Estimates for ideal, clean interfaces

At the surrogate r2SCAN+rVV10 level, the tetragonal Ti5Si4 (001)/cubic LiI (100) interface (remark: this method failed a lab check: work of separation) shows a work of separation of 0.7 J/m².
According to surrogate r2SCAN+rVV10, Fd-3m C(110) on P21/m ZrSe3(001) has a work of separation of 0.4 J/m².
According to surrogate r2SCAN+rVV10, R-3m PtCoO2(01-12) on Fm-3m Ag(110) has a work of separation of 1.6 J/m².
According to surrogate r2SCAN+rVV10, the cubic ErMg (111)/tetragonal FePt (100) interface has a work of separation of 3.9 J/m².
At the surrogate r2SCAN+rVV10 level, the hexagonal Pd2Si (11-21)/tetragonal Hf3Te2 (001) interface shows a work of separation of 0.8 J/m².
At the surrogate r2SCAN+rVV10 level, Tl(0001) on GeO2(100) (rutile structure) (remark: this method failed a lab check: a work of adhesion's change between two substrates) shows a work of separation of 0.6 J/m².
According to surrogate r2SCAN+rVV10, I4/mmm WSi2(001) on Fd-3m C(100) (remark: this method failed a lab check: work of separation) has a work of separation of 3 J/m².
According to surrogate r2SCAN+rVV10, the rhombohedral BaNiF6 (11-20)/hexagonal BeO (11-20) interface has a work of separation of 0.5 J/m².